Cu2CTe3 [Imm2], (110) surface
functional: ML-r²SCAN
WF: 4.93 eV

Zr₄TiNbRe₃ [P2/m, monoclinic]
functional: ML-PBEsol
room-temperature resistivity: 41.3 μΩ cm